Surrogate-model predictions

Formula & Functional & Interface separation energy [J/m2] \\
\hline
film of orthorhombic antimony trisulfide (100) on orthorhombic bismuth sulfide (100) & ML-predicted r2SCAN+rVV10 & 0.5 \\
film of cubic HfW$_{2}$(111) on hexagonal NbAu$_{2}$(10$\bar{1}$0) & ML-predicted r2SCAN+rVV10 & 5.8 \\